Machine-learning estimates, not calculations

When the 1NN complex of the Zr_Al substitutional defect with As on the N sublattice in w-AlN is calculated with ML-HSE06 (remark: shallow levels aren't counted), the CBM-referenced depth of ε(+2/+1) is 4.86 eV.

We ran ML-HSE06 on Ni on the Zn sublattice directly beside C substituting for Zn in cubic ZnSe (remark: shallow levels aren't counted) and found that its ε(-1/-2) − E_V is 2.3 eV.

When a complex of the Mn interstitial and Al on the Ge sublattice at nearest-neighbour separation in diamond-cubic Ge is calculated with surrogate HSE06, the binding energy (positive if they attract) (Al_Ge(-1) + Mn_i(+2) → Al_Ge–Mn_i(+1)) is 0.89 eV.

We ran surrogate HSE06 on the first-neighbour pair formed by a single In atom replacing Si and substitutional Li on the Si site in beta-Si3N4 and found that its charge-conserving binding energy for In_Si(-1) + Li_Si(0) → In_Si–Li_Si(-1) is 0.59 eV.

We ran ML-estimated HSE06 on the +1 state of the interstitial Bi atom in HfSiO4 (I41/amd) (zircon-type) and found that its diffusion barrier is 0.39 eV.

We ran ML-predicted HSE06 on Te at a site normally held by Si in the first coordination shell of As at a site normally held by Si in 4H-SiC (P63mc) and found that its energy released by the reaction As_Si(+1) + Te_Si(+1) → As_Si–Te_Si(+2) is -0.38 eV.

When B on Ge's site next to Sr on Ge's site in SiGe, ordered as zinc blende (the real alloy is random) is calculated with estimated HSE06, the neutral-state association energy is 0.98 eV.

We ran ML-predicted HSE06 on Be on Ga's site next to interstitial H in cubic GaAs and found that its binding energy (positive if they attract) (Be_Ga(-1) + H_i(-1) → Be_Ga–H_i(-2)) is -0.12 eV.

When B on Al's site next to In on Al's site in θ-Al2O3 is calculated with ML-HSE06, the association energy for B_Al(0) + In_Al(0) + 2 e⁻ → B_Al–In_Al(-2) is 0.3 eV.

We ran ML-estimated HSE06 on interstitially diffusing N with charge +3 in rock-salt MgO and found that its diffusion barrier is 1.47 eV.

When the Fe_Al-Li_La complex in rhombohedral LaAlO3 (R-3c) is calculated with estimated HSE06 (remark: shallow levels aren't counted), the ε(+2/+1) − E_V is 0.33 eV.

We ran surrogate HSE06 on the 1NN complex of Cu at an interstitial site with the As_Si substitutional defect in α-quartz SiO2 and found that its neutral complex dissociation energy is 4.34 eV.